ML estimates for known or invented materials (not first-principles results):

We ran ML-r²SCAN+rVV10 on Sr2Cr5In3S14 [R3] (for T = 300 K) and found that its isotopically pure lattice thermal conductivity is 2.32 W/(m K).

We ran ML-r²SCAN+D3 on amorphous GaSbSe (atomic ratio Ga:Sb:Se = 13:14:73) (remark: a learned potential made the glass) and found that its formation energy is -0.20 eV/atom.

When CdBi2S4 [Pnma] is calculated with ML-r²SCAN+rVV10, the hole mass is 1.20 m_e.

When K2Li3La2Ga6Ag3Te16 [C2] is calculated with ML-r²SCAN+rVV10, the formation energy is -0.80 eV per atom.

We ran ML-r²SCAN+rVV10 on a CdS (10-10) [P63mc]/ZrO2 (111) [Fm-3m] stack (remark: this method failed a lab check) and found that its work of separation is 0.54 J/m².

When a Sc-on-Sr antisite (ScSr) in Sr3Sc4O9 [R-3m] is calculated with ML-r²SCAN with HSE06 band edges (remark: further charges may be stable), the transition level above valence band (0/-1) is 4.75 eV.

We ran ML-r²SCAN on AgCu2TeO6 [C2/c] (remark: without LO-TO splitting) and found that its highest zone-center phonon is 684 cm⁻¹.

When CsGaH2 [Pnma] is calculated with ML-r²SCAN, the static dielectric constant is 8.5.